Pm-3m MgAu(111) on I-42m Cu2CdGeTe4(001) / ML-r2SCAN+rVV10 with HSE06 band edges (remark: this method failed a lab check) / electron barrier: 0.1 eV